ML-DFT (r2SCAN) predicts that BaSrCuF6 (Aea2) has a θ_Debye of 305 K. ML-DFT (r2SCAN) predicts that Ta₂Mg₃Ir (R-3m, no. 166) has a θ_Debye of 356 K. ML-DFT (r2SCAN) gives Ba₂Sc₂Cu₂Ti₂O₁₁ (P4/mmm, no. 123) a θ_Debye of 549 K. ML-DFT (r2SCAN) predicts that Rh₃SbTe₂ (Cmcm, no. 63) has a θ_Debye of 279 K.